crystal	space group	method	plasma frequency [eV]
ScMn$_{3}$Al$_{2}$ZnNi$_{5}$	Amm2	ML-r2SCAN meta-GGA	3.74